La$_3$IrSn$_2$ (Pnma, No. 62) by ML-hybrid DFT (HSE06) → estimated band gap 0.00 eV
Cs$_2$MgGeS$_2$Se$_2$ (C2, No. 5) by ML-HSE06+D3 → estimated band gap 3.49 eV